Output of a DFT surrogate (not calculations):

formula  symmetry  method  C_abs/V of a small sphere in water (400–700 nm) [μm²/μm³]
tetragonal ReTaSi4  P4/mmm, #123  ML-r2SCAN  4.77
orthorhombic Sr3Mg3P8Pd2  Pmn2_1, #31  ML-r2SCAN  11.1
tetragonal Cu5Zr  P-42_1c, #114  ML-r2SCAN  16.0
monoclinic Ti2ZrLaN4  P2/m, #10  ML-r2SCAN  30.5